{"formula": "Ti₂CuPtSi₂ (102)", "sg": "Pmc2₁, No. 26", "xc": "ML-BEEF-vdW, on RPBE's structures", "H adsorption energy (BEEF-vdW) [eV]": -0.53}
{"formula": "Co₂PdSi₂ (202̄1)", "sg": "P3̄m1, No. 164", "xc": "ML-RPBE", "adsorption energy of CO calculated with the RPBE functional [eV]": -1.52}
{"formula": "RbLa₄Si₄ (310)", "sg": "I4/m, No. 87", "xc": "ML-RPBE", "adsorption energy of CH₃ calculated with the RPBE functional [eV]": 0.28}
{"formula": "ZrRh₆Zn₃ (001)", "sg": "P2₁/m, No. 11", "xc": "ML-RPBE", "adsorption energy of atomic hydrogen at the GGA-RPBE level [eV]": -0.36}
{"formula": "TaBeB (101̄0)", "sg": "P6₃/mmc, No. 194", "xc": "ML-RPBE", "adsorption energy of atomic fluorine at the GGA-RPBE level [eV]": -1.89}
{"formula": "VNb", "sg": "Cmmm", "case": "(021) surface", "xc": "an ML model of the study of adsorption in HSE06 (starting from r²SCAN's structures)", "E_ads of CO (HSE06) [eV]": -3.12}
{"formula": "CdH₁₀C₈O₁₂ (101̄)", "sg": "P1̄, No. 2", "xc": "an ML model of the study of adsorption in HSE06 (starting from r²SCAN's structures)", "ΔE_H* (HSE06) [eV]": 0.28}
{"formula": "Y3Al3Si2", "sg": "Cmcm", "case": "(110) surface", "xc": "ML-BEEF-vdW, on RPBE's structures", "O adsorption energy (BEEF-vdW) [eV]": -2.47}
{"formula": "Sn₂Sb₃P₃ (110)", "sg": "P1, No. 1", "xc": "ML-RPBE", "adsorption energy of CO calculated with the RPBE functional [eV]": -0.12}
{"formula": "MnPd (101)", "sg": "P4/mmm, No. 123", "xc": "ML-RPBE", "adsorption energy of atomic oxygen at the GGA-RPBE level [eV]": -0.13}
{"formula": "Sb₇Cu₈SnS₁₆ (010)", "sg": "C2/m, No. 12", "xc": "an ML model of the study of adsorption in HSE06+D4 (starting from r²SCAN's structures)", "adsorption energy ΔE_H calculated with HSE06+D4 [eV]": -0.33}
{"formula": "Ni₁₄SnSb (113)", "sg": "P4/mmm, No. 123", "xc": "ML-RPBE", "adsorption energy of CH₃ calculated with the RPBE functional [eV]": 0.69}
{"formula": "Nd₂Mn₂O₇ (211)", "sg": "Fd3̄m, No. 227", "xc": "ML-RPBE", "adsorption energy of atomic chlorine at the GGA-RPBE level [eV]": -1.02}
{"formula": "NbPtSi (101)", "sg": "Pnma, No. 62", "xc": "ML-RPBE", "adsorption energy of atomic hydrogen at the GGA-RPBE level [eV]": -0.57}
{"formula": "Ag₂HgGeTeSe₃ (101)", "sg": "Cm, No. 8", "xc": "ML-r2SCAN", "r²SCAN ΔE_ads(F) [eV]": 0.08}
{"formula": "Sr₇Al₁₃ (101̄0)", "sg": "P3̄m1, No. 164", "xc": "ML-r2SCAN", "r²SCAN ΔE_ads(Cl) [eV]": -2.83}